| Compound | Space group | Case | Functional | ΔEf [eV] |
|---|---|---|---|---|
| ZnGa2Se3S | P1, No. 1 | neutral selenium vacancy (VSe), Se-rich | ML-DFT (r2SCAN) | 2.80 |
| Al2(CN2)3 | C2/m | neutral N vacancy, N-rich | ML-DFT (r2SCAN) | 2.78 |
| Mg8PtAg2 | Pmmm, No. 47 | neutral magnesium vacancy (VMg), Mg-rich | ML-DFT (r2SCAN) | 0.85 |
| Sr4ZnSn2O6S2 | P-4m2, No. 115 | neutral sulfur vacancy (VS), S-rich | ML-DFT (r2SCAN) | 3.28 |
| Hf4Fe3Ir | Pmmm, No. 47 | neutral iron vacancy (VFe), Fe-rich | ML-DFT (r2SCAN) | 1.13 |
| KY2Al2Sb3Te2 | P-4m2, No. 115 | neutral tellurium vacancy (VTe), Te-rich | ML-r²SCAN+rVV10 | 3.48 |
| Al4P2O9 | Pbam | neutral Al vacancy, Al-rich | ML-DFT (r2SCAN) | 9.74 |
| Tb2ErTm3 | C2/c, No. 15 | neutral erbium vacancy (VEr), Er-rich | ML-DFT (r2SCAN) | 1.84 |
| In3C2O | Immm, No. 71 | neutral oxygen vacancy (VO), O-rich | ML-DFT (r2SCAN) | 3.54 |
| RuSbTe | P21/c, No. 14 | neutral ruthenium vacancy (VRu), Ru-rich | ML-DFT (r2SCAN) | 2.74 |
| WMgPt6 | P4/mmm, No. 123 | neutral platinum vacancy (VPt), Pt-rich | ML-DFT (r2SCAN) | 1.56 |
| Ag4(SeO4)Te | P213, No. 198 | neutral tellurium vacancy (VTe), Te-rich | ML-DFT (r2SCAN) | 1.73 |
| Ba6Cu6Si7Pt6 | Fdd2, No. 43 | neutral barium vacancy (VBa), Ba-rich | ML-DFT (r2SCAN) | 2.85 |
| La3B2C4 | Immm, No. 71 | neutral carbon vacancy (VC), C-rich | ML-DFT (r2SCAN) | 0.94 |
| GaTi3O8 | Immm | neutral Ti vacancy, Ti-rich | ML-DFT (r2SCAN) | 12.64 |
| Ag7Zn4Al | C2/m, No. 12 | neutral aluminum vacancy (VAl), Al-rich | ML-DFT (r2SCAN) | 0.71 |
| Cu5C3N | P3m1 | neutral C vacancy, C-rich | ML-DFT (r2SCAN) | 1.07 |
| KRbSi2Te4 | I4/mmm | neutral Si vacancy, Si-rich | ML-DFT (r2SCAN) | 1.23 |
| Sr2Si3O8 | P21, No. 4 | neutral strontium vacancy (VSr), Sr-rich | ML-DFT (r2SCAN) | 11.09 |
| iron(III) antimonate | P-1, No. 2 | neutral antimony vacancy (VSb), Sb-rich | ML-r²SCAN+U | 10.27 |
| NaLiCN2 | P4/nmm, No. 129 | neutral sodium vacancy (VNa), Na-rich | ML-DFT (r2SCAN) | 3.29 |
| barium difluoride | Fm-3m, No. 225 | neutral fluorine vacancy (VF), F-rich | ML-DFT (r2SCAN) | 6.71 |
| SVPO | P-1, No. 2 | neutral silver vacancy (Vac(Ag)), Ag-rich | ML-DFT (r2SCAN) | 1.08 |
| CuGaAl2 | Cmcm | neutral Cu vacancy, Cu-rich | ML-DFT (r2SCAN) | 0.66 |
| HfGe | P213, No. 198 | neutral hafnium vacancy (VHf), Hf-rich | ML-DFT (r2SCAN) | 3.12 |
| Ba3Ge2Tl6O16 | P-1, No. 2 | neutral oxygen vacancy (VO), O-rich | ML-DFT (r2SCAN) | 1.33 |
| AgMgNbO4 | Pnma, No. 62 | neutral silver vacancy (VAg), Ag-rich | ML-DFT (r2SCAN) | 0.99 |
| PbZr(PO4)2 | C2/m, No. 12 | neutral lead vacancy (VPb), Pb-rich | ML-DFT (r2SCAN) | 6.92 |
| Ba3Ru2O9 | R-3c | neutral O vacancy, O-rich | ML-DFT (r2SCAN) | 1.32 |
| Mg10Si3Sn2Se12S8 | R3m, No. 160 | neutral magnesium vacancy (VMg), Mg-rich | ML-r²SCAN+rVV10 | 4.61 |
| Hf5Pt2Cu3In3Sn2 | R3m | neutral Cu vacancy, Cu-rich | ML-r²SCAN+rVV10 | 1.89 |
| tantalum(IV) selenide | R3m, No. 160 | neutral tantalum vacancy (VTa), Ta-rich | ML-r²SCAN+rVV10 | 4.67 |